Surrogate-model predictions

{"compound": "Cmcm SrSn(010) on Pbcm CaNb2O4(010)", "method": "ML-predicted r²SCAN+rVV10", "remark": "this method failed a lab check: work of separation", "work of interfacial separation [J/m²]": 0.8}
{"compound": "film of Nd (0001) on V₂B₃ (111)", "method": "ML-predicted r²SCAN+rVV10", "work of interfacial separation [J/m²]": 3.2}